Estimates, from a fitted model

# ML-estimated bulk modulus [GPa]; ML-estimated polycrystalline shear modulus [gigapascals]; ML-estimated volume per atom [Å³ per atom]; ML-estimated melting temperature T_m [K]; ML-estimated thermal conductivity λ [W/mK]
Ca4Yb3Zr12Co2P23 = 103, 60, 19.14, 1900, 2.50
Cu$_{0.49}$Mn$_{0.51}$SeO$_{3}$ = 40.8, 21.2, 13.59, 920, 2.08
NaSn$_{2}$P$_{2}$ = 41.6, 23.1, 23.9, 940, 6.2
K$_{4}$Al$_{3}$Se$_{14}$ = 16.8, 8.9, 29.0, 810, 0.79
Zn$_{0.86}$Fe$_{0.14}$Se = 60, 25.8, 22.7, 1500, 3.67
Ti$_{3}$Al$_{0.31}$Ga$_{0.69}$ = 112, 57, 16.63, 1700, 6.7
Sr0.4Ba0.6ZnSn = 38.4, 27.1, 29.7, 1200, 1.51
As3K = 14.2, 8.6, 30.4, 730, 1.54
YbW2 = 171, 63, 19.26, 2200, 19.2
Al$_{0.8}$Co$_{5.52}$Rh$_{0.8}$W$_{0.88}$ = 223, 108, 11.88, 1600, 20.5
Fe$_{0.86}$Ni$_{0.14}$ = 147, 68, 11.90, 1600, 67
RuCrNb$_3$Sr$_2$O$_{13}$ = 127, 63, 12.53, 1700, 1.62
Ru$_{0.1}$Ti$_{0.9}$O$_{2}$ = 214, 88, 10.68, 1900, 4.57
SmAlFe$_{2}$Cu$_{2}$O$_{7}$ = 154, 56, 11.50, 1600, 3.07
Rb$_{2}$Mg(CO$_{3}$)$_{2}$ (R-3m) = 51, 26.6, 13.30, 1000, 2.14
Fe2SO2 = 94, 39.6, 12.97, 1300, 4.76
Zn$_{2}$Ga$_{4}$Fe$_{2}$GeSe$_{12}$ = 45.3, 22.9, 23.7, 1200, 1.86
GeCr2O4 (Fddd) = 131, 72, 11.16, 1700, 3.60
EuGd$_{6}$Ru$_{3}$O$_{24}$ = 94, 39.5, 14.12, 1400, 2.01
RbNdOF$_{2}$ = 63, 33.3, 18.44, 1600, 1.80
Eu3B5O12 = 148, 75, 10.41, 1600, 8.0
CePtS$_{4}$ (Pbcn) = 66, 30.4, 20.9, 1400, 4.82
Zn$_{2}$Sr(LaO$_{3}$)$_{2}$ = 116, 59, 13.97, 1800, 1.98
Y$_{0.99}$La$_{0.01}$As$_{0.994}$P$_{0.006}$O$_{4}$ = 142, 59, 13.01, 1900, 9.8